Crystal	Symmetry	Functional	Remark	Maximum zone-center phonon frequency (no LO-TO splitting) [cm⁻¹]
CaZnSe₂	Pmn2₁	ML-r²SCAN+rVV10	without LO-TO splitting	260
Rh3SbSnSe2	R-3m	ML-r2SCAN meta-GGA	without LO-TO splitting	272
CuNp₂F₁₂	P1̄	ML-r²SCAN+rVV10	without LO-TO splitting	635
K2LiP2Pd8Pb	P1	ML-r2SCAN meta-GGA	without LO-TO splitting	400
Mg₂ZnWN₄	I4̄2m	ML-r2SCAN meta-GGA	without LO-TO splitting	873
LaAuOS	Cmme	ML-r2SCAN meta-GGA	without LO-TO splitting	465
PdSi₇O₁₆	C2	ML-r2SCAN meta-GGA	without LO-TO splitting	1197
Ba₆Hf₅VO₁₇N	Pmmm	ML-r2SCAN meta-GGA	without LO-TO splitting	841